Within ML-r2SCAN, Ti2ZrCo4Ge (P4/mmm) is found to have a ρ × λ (best axis) of 22.4 ×10⁻¹⁶ Ω m².
SrZrSb (I4/mmm) was studied in ML-r2SCAN+rVV10, where its ρ × λ (best axis) equals 17.0 ×10⁻¹⁶ Ω m².